Predictions of a model fitted to DFT for known or invented materials

an ML model of a learned potential gives amorphous Ta₂O₅/La₂O₃-doped SiO₂ (11.6 mol% Ta₂O₅ and 4.7 mol% La₂O₃) a mass density (ρ) of 3.49 g/cc. ML-r2SCAN gives Mn4FeP8H3 in Pmc21 a Drude plasma energy ħΩ_p of 1.31 eV. ML-r2SCAN gives tetragonal YPt₇Bi₂P₂(411) surface in I4/mmm a surface energy of 1.08 J m⁻². an ML model of the study of a defect (r²SCAN, against HSE06's band edges) predicts that hydrogen at an interstitial site (Hᵢ) in orthorhombic SrZn₂O₃ in Immm (remark: further charges may be stable) has a defect formation energy at mid-gap under the most favorable growth conditions of 0.66 eV.